Surrogate-model predictions

According to surrogate r2SCAN, Re on Ta moving with a neighbouring V_Ta in TaC (rock-salt) has a migration barrier of 4.96 eV. According to ML-predicted r2SCAN, Cr interstitial with charge +2 in WSe2 (space group P63/mmc) (bulk 2H) has a hopping barrier for long-range diffusion of 1.12 eV. According to ML-r2SCAN, vacancy-mediated lanthanum diffusion in BeO (space group P63mc) (wurtzite, on Be's site, paired with a vacancy of Be, charge -1) has a migration barrier of 2.59 eV. According to ML-predicted r2SCAN, the interstitial Nb atom with charge +5 in ZrO2 (space group P42/nmc) (tetragonal) has a migration energy of 2.99 eV. At the ML-estimated r2SCAN level, Ge_i [+1] in zinc-blende ZnTe shows a diffusion barrier of 0.65 eV. According to surrogate HSE06, the interstitial W atom with charge +6 in Y3Al5O12 (space group Ia-3d) (garnet) has a rate-limiting migration barrier of 1.94 eV. According to estimated r2SCAN, the Zr_Zn–V_Zn complex with charge 0 in wurtzite ZnO has a diffusion barrier of 1.62 eV. According to ML-estimated HSE06, F hopping via vacancies in ZnS (space group F-43m) (zinc-blende, on S's site, paired with a vacancy of S, charge +3) has a migration enthalpy of 1.62 eV. According to estimated r2SCAN, the 0 state of Te substituting F and migrating via a F vacancy in CaF2 (space group Fm-3m) (fluorite-type) has an activation energy for migration of 2.3 eV. At the ML-estimated HSE06 level, Hf(i), q = +2 in SiC (space group P63mc) (4H) shows a migration energy of 2.25 eV. According to ML-estimated r2SCAN, the +1 state of interstitial Ru in monoclinic HfO2 has a kinetic barrier to long-range diffusion of 3.1 eV. At the surrogate r2SCAN level, interstitial Nb, q = +2 in litharge-type SnO shows a rate-limiting migration barrier of 1.09 eV.